Surrogate-model predictions

ML-estimated HSE06 gives a Cr–I defect pair (Cr<sub>i</sub>–I<sub>As</sub>) in AlAs a binding energy of the complex for Fermi level at the conduction band minimum (> 0 is attractive) of 0.54 eV.